Reminder to self: ML-estimated band gap energy of orthorhombic Sn₂SbS₁.₈₄Se₀.₁₆I₃ (Cmcm) = 1.58 eV.

Reminder to self: ML-estimated band gap energy of RbSiAsS5 = 2.46 eV.

Reminder to self: ML-estimated band gap energy of Cu1.58Ag0.42ZnSnS4 = 1.43 eV.

Reminder to self: ML-estimated band gap energy of Zn0.95Cd0.05InGaTe4 = 1.53 eV.